Neural-network predictions for possibly hypothetical materials (not first-principles results):

ML-r2SCAN gives Zr3TaNb23Ru5Au6 in Amm2 an energy of formation of -0.2 eV per atom.
ML-r2SCAN predicts that the (001) facet of Mg4Pd3Ga in P4/mmm has a surface energy of 1.1 J/m².
ML-r2SCAN gives a-(Al2O3)0.304(SiO2)0.519(La2O3)0.178 (remark: a learned potential made the glass) a formation energy of -3.2 eV/atom.
ML-r2SCAN+D4 predicts that the (01-1) facet of P4O7S in P-1 has an ionization potential of 7.0 eV.
ML-r2SCAN gives the crystalline Hf3MoN4–a-SiO2 interface (remark: a learned potential made the glass) a unrelaxed work of separation of 0.6 J/m².
ML-r2SCAN gives Ta41Zr32Ni22Al5 metallic glass (remark: a learned potential made the glass) a density of 10.9 g/cm³.
ML-r2SCAN+rVV10 with HSE06 band edges gives cubic thallium chloride (100) on top of hexagonal molybdenum diselenide (0001) a valence offset (film less substrate) of 0.1 eV.
ML-HSE06+SOC predicts that the Al0.125Ga0.875As0.625Sb0.375/indium phosphide interface grown on In0.6875Al0.3125As(001) (remark: this method failed a lab check) has a hole barrier from the first layer into the second of 0.7 eV.
ML-r2SCAN predicts that K3Sr2RhO6 in P21 has a shear modulus of 31 GPa.
ML-r2SCAN predicts that a-Al0.53Si0.47O1.305N0.287 (remark: a learned potential made the glass) has a static dielectric constant of 7.0.
ML-r2SCAN+rVV10 gives C2H12Cl4HgN6 in C2/c a mean electron mass of 1.0 electron masses.
ML-r2SCAN gives Zr2RhGe in P21/m an energy of formation of -0.9 eV per atom.